| crystal | symmetry | case | method | result |
|---|---|---|---|---|
| BaSrCu4 | Immm | (114) surface | ML-r²SCAN | DFT-r2SCAN H2O adsorption energy -0.73 eV |
| cubic OAs | Fm-3m, cubic | (331) surface | an ML model of the study of adsorption in HSE06 (starting from r²SCAN's structures) | ΔE_H* (HSE06) -0.12 eV |
| Y2Mg2Co4Ge2Pt5 | I-4m2 | (116) surface | an ML model of the study of adsorption in HSE06 (starting from r²SCAN+rVV10's structures) | E_ads of CO (HSE06) -1.80 eV |
| cubic TlCu2Tb | Fm-3m, cubic | (100) surface | an ML model of the study of adsorption in HSE06+D4 (starting from r²SCAN's structures) | O* adsorption energy ΔE_ads (hybrid DFT, HSE06+D4) -2.13 eV |